Approximate values from a learned model for possibly hypothetical materials.

[ML-r2SCAN] glassy Al₀.₅₁Sc₀.₂₆Si₀.₂₃O₁.₆₁₅ (remark: a learned potential made the glass): predicted E_gap (incl. tail states) = 4.27 eV
[ML-r2SCAN] glassy Si₀.₆₃Sc₀.₂₄Y₀.₀₈Al₀.₀₅O₁.₈₁₅ (remark: a learned potential made the glass): predicted E_gap (incl. tail states) = 4.43 eV